1. ordered Sr0.5Ca2.5Zn2 (P4/mmm): ML-r²SCAN estimated band gap 0.00 eV
2. ZrRuPtIn intermetallic (I-4m2): ML-r²SCAN plasma frequency 4.70 eV
3. Cs3LiF4 (C2/m): ML-GW (G₀W₀@HSE06) estimated band gap 10.33 eV
4. NiMn2S2 (Ibam): ML-r²SCAN plasma frequency 0.89 eV
5. NbAl3 on H-terminated diamond(111): ML-r²SCAN interface energy 0.84 J/m²
6. Sr10C5O19 (Immm), neutral O monovacancy (V_O), O-rich: ML-r²SCAN formation energy 4.71 eV
7. Co4Zn intermetallic (I4/m): ML-r²SCAN formation energy 0.03 eV per atom
8. Br in Pt at 600 K: ML-r²SCAN free energy of segregation to grain boundaries -0.99 eV
9. CaCuB2O5 (C2): ML-r²SCAN shear modulus 40.9 GPa
10. Fe9Pd5Rh6 intermetallic (Im-3): ML-r²SCAN bulk modulus 193 GPa
11. barium manganese cobalt phosphide BaMnCoP2 (I-4m2), neutral P monovacancy (V_P), P-rich: ML-r²SCAN formation energy 3.37 eV
12. magnesium iron hafnium silicide Mg3FeHf9Si5 (P-62m), (10-10) surface plane: ML-r²SCAN work function 3.78 eV
13. Ga2TaO3 (P21/m): ML-r²SCAN formation energy -1.99 eV per atom
14. tantalum gallium carbide Ta2GaC (P6_3/mmc): ML-r²SCAN resistivity at 300 K 18.7 μΩ cm
15. titanium vanadium rhenium boride Ti2V2ReB4 (Fddd): ML-r²SCAN plasma frequency 3.34 eV
16. Co0.77Nb0.15Ta0.08 amorphous alloy: ML-r²SCAN (remark: a learned potential made the glass; the modulus is about 15% above a fully relaxed glass's) Young's modulus 161 GPa